Surrogate-model predictions

Formula; System; Theory; Binding energy of the pair in charge state 0 [eV]
monoclinic HfO2; 1NN complex of the P-on-O substitution with the Li interstitial; ML-HSE06; 0.49